## monoclinic Rb2TeO2F4 (C2/m, monoclinic)
ML-DFT-r2SCAN results
conduction-band effective mass: 0.87 m₀

## monoclinic Ru4MgNa3O12 (C2/m, monoclinic), neutral oxygen monovacancy (VO), under oxygen-rich conditions
ML-DFT-r2SCAN results
E_form: 2.70 eV

## tetragonal SnZrO4 (I-4m2, tetragonal), interstitial titanium atom (Ti(i)), under the most favorable growth conditions for the defect
ML-r2SCAN with HSE06 band edges results
remark: further charges may be stable
defect formation energy at mid-gap: 0.74 eV

## melt-quenched amorphous Sb–Te–Se (14 at.% Sb, 14 at.% Te and 72 at.% Se)
ML-r2SCAN+D3 results
remark: a learned potential made the glass
predicted electronic gap not counting tail states: 1.08 eV

## selenium in aluminum at 800 K
ML-DFT-r2SCAN results
ΔG_seg (bulk → GB): -0.87 eV

## rhombohedral ZnMnSeS (R3m, rhombohedral), substitutional aluminum impurity at the zinc site (AlZn)
ML-r2SCAN with HSE06 band edges results
remark: further charges may be stable
(1+/0) level relative to the valence band maximum: 2.69 eV

## monoclinic CrNiSe4 (P2/m, monoclinic)
ML-r2SCAN+rVV10 results
predicted bandgap: 0.00 eV

## orthorhombic BeZnMgS3 (Pmn21, orthorhombic), (010) surface plane
ML-DFT-r2SCAN results
ionization energy: 6.69 eV